Ca₂SiO₄ in Pnma, orthorhombic, ruthenium replacing silicon | an ML model of the study of a defect (r2SCAN, against HSE06's band edges) (remark: further charges may be stable) | defect formation enthalpy at mid-gap EF under the growth conditions most favourable to the defect 1.76 eV
ScZr11 in P6/mmm, (0001) surface | ML-DFT-r2SCAN | electron work function 3.88 eV
Pd₃P–AlN (101̄0) interface | ML-DFT-r2SCAN | interfacial energy 2.01 J m⁻²
a-NbSbTe (atomic ratio Nb:Sb:Te = 30:8:62) | ML-r2SCAN with HSE06's shift (remark: a learned potential made the glass; this method failed a lab check) | estimated Tauc band gap 1.22 eV
ZrOsP in R3m, rhombohedral | ML-DFT-r2SCAN (remark: without LO-TO splitting) | highest Γ-point phonon frequency 378 cm-1
Y₇Ga₄Co₄ in P3̄, trigonal | ML-DFT-r2SCAN | plasma frequency ωp 1.66 eV
Ba₂LaCu₂GaO₇ in Ima2, orthorhombic | ML-DFT-HSE06 | electronic contribution to the dielectric constant 4.41
Tc in Mo at 900 K | ML-DFT-r2SCAN | grain boundary segregation free energy -0.34 eV
NaSc₅N₅(101) surface in P4/mmm, tetragonal | ML-DFT-r2SCAN | electron work function 2.49 eV
Bi₂IrO₇ in P2₁/c, monoclinic | ML-r2SCAN+rVV10 | estimated band gap 0.00 eV
NiPtSn(101̄0) surface in P6₃/mmc, hexagonal | an ML model of the study of adsorption in HSE06 (starting from r2SCAN's structures) | ΔE_ads(CO) at the HSE06 level -1.44 eV
Ag₂GeTeSe₂ in Cc, monoclinic | ML-r2SCAN+rVV10 | B0 44.8 GPa
Er₃CuSnS₇ in P6₃, hexagonal, nitrogen replacing sulfur | ML-DD-RSH-CAM (remark: further charges may be stable; 4f levels left out) | (-1/0) charge transition level above the VBM 1.40 eV
amorphous SiO₂/HfO₂ with a mixed-oxide dipole layer (75% U, 25% Po) | ML-DFT-r2SCAN (remark: a learned potential made the glass; this method failed a lab check; the HfO2 is largely crystalline) | change in threshold voltage -0.518 V
Ni (111)/CaCO₃ (101̄4) stack | ML-r2SCAN+rVV10 with HSE06 band edges | Ec − EF at the interface 3.71 eV
C₄H₆AgN₃ in I4̄2d, tetragonal | ML-r2SCAN+rVV10 | estimated band gap 3.33 eV